Estimates for ideal, clean interfaces

Task: estimate the estimated r2SCAN+rVV10 result for R-3 CaSnF6(01-12) on R-3c InF3(01-12).
Answer: W_sep 1.4 J/m2

Task: estimate the estimated r2SCAN+rVV10 result for Fm-3m ZrC(100) on Cmcm CsCuO(100) (remark: this method failed a lab check: work of separation).
Answer: W_sep 1.09 J/m2

Task: estimate the estimated r2SCAN+rVV10 result for Im-3m Na(110) on Pnma SrSnO3(010) (remark: this method failed a lab check: work of separation).
Answer: W_sep 1.87 J/m2

Task: estimate the estimated r2SCAN+rVV10 result for a ZrRu (110)/CuInSe2 (110) stack (remark: this method failed a lab check: work of separation).
Answer: W_sep 2.35 J/m2